Values estimated by a neural network for real and hypothetical materials:

ML-r2SCAN with HSE06 band edges gives SrSi in contact with AlGaN2(10-10) (remark: this method failed a lab check) an n-type Schottky barrier height of 1.6 eV.

ML-r2SCAN with HSE06 band edges gives Rh2P on 3C-SiC(110) (remark: this method failed a lab check) an n-type Schottky barrier height of 0.6 eV.

ML-r2SCAN with HSE06 band edges gives Y3Au2 on β-Ga2O3(001) (remark: this method failed a lab check) an n-type Schottky barrier height of -0.1 eV.

ML-r2SCAN with HSE06 band edges predicts that YIr2 in contact with InP(001) (remark: this method failed a lab check) has an n-type Schottky barrier height of 0.1 eV.